Estimated by a model fitted to DFT

We ran ML-predicted r2SCAN+rVV10 on BaO(100) covered by Ag(111) (remark: this method failed a lab check: work of separation) and found that its W_sep is 0.63 J/m².
When LaPd3(111) covered by Cu3Al(100) is calculated with ML-predicted r2SCAN+rVV10, the W_sep is 2.77 J/m².
We ran ML-predicted r2SCAN+rVV10 on I4/mcm Zr2Ni(101) on Fm-3m PbSe(110) (remark: this method failed a lab check: work of separation) and found that its W_sep is 2.55 J/m².
When the Ag(111)–MoO3(100) interface is calculated with ML-predicted r2SCAN+rVV10 (remark: this method failed a lab check: a work of adhesion's change between two substrates), the W_sep is 0.78 J/m².
When the Au(001)–baddeleyite-type ZrO2(111) interface is calculated with ML-predicted r2SCAN+rVV10 (remark: this method failed a lab check: a work of adhesion's change between two substrates), the W_sep is 0.73 J/m².
When BaAgP(0001) covered by MoB2(10-14) is calculated with ML-predicted r2SCAN+rVV10 (remark: this method failed a lab check: work of separation), the W_sep is 1.12 J/m².
When CaS(100) covered by NbIr(101) is calculated with ML-predicted r2SCAN+rVV10 (remark: this method failed a lab check: work of separation), the W_sep is 1.03 J/m².
When the La(111)–α-cristobalite-type SiO2(001) interface is calculated with ML-predicted r2SCAN+rVV10 (remark: this method failed a lab check: a work of adhesion's change between two substrates), the W_sep is 2.95 J/m².